Wherever a method is named below, the value is a machine-learned estimate of what it would give, not a calculation or measurement. Some random noise has been added.

At the surrogate HSE06 level, the binding energy of the added interstitial for a single Pd interstitial added to a vacancy decorated with two Bi on adjacent substitutional sites in silicon (remark: all defects neutral) is 2.3 eV.
The surrogate HSE06 value of the defect-pair binding energy for the nearest-neighbour pair of one Na atom in place of a host Si atom and Nb at a site normally held by Ge in SiGe, ordered as zinc blende (the real alloy is random) (remark: all defects neutral) is 2.7 eV.
The predicted relaxed film-substrate work of separation for a film of Au(001) on rock salt-type NaF(001) with O at an areal density of 12.4 nm^-2 at the interface (remark: not checked against measurements), using surrogate r2SCAN, is 0.1 J/m².
Surrogate HSE06 incremental interstitial binding energy for the complex formed when an extra Au atom between lattice sites joins a complex of one vacancy and three Ga on adjoining lattice sites in silicon (remark: all defects neutral): 4.6 eV.
For the interstitial trapping energy (energy before capture minus energy after, neutral charge states throughout) of a vacant site bordered by three Te in substitutional positions in silicon with Cl at an interstitial site attached, surrogate HSE06 yields 2.8 eV.
